{"formula": "C8H6Br2MgSb4", "sg": "P21/c", "xc": "ML-r2SCAN+rVV10", "band gap pressure coefficient [meV/GPa]": -106}
{"formula": "Al0.5Ga0.5P/Si0.90625Ge0.0625Sn0.03125 interface, pseudomorphic on GaAs(001)", "xc": "ML-HSE06 + SOC", "estimated Eg(Si0.90625Ge0.0625Sn0.03125) [eV]": 0.76}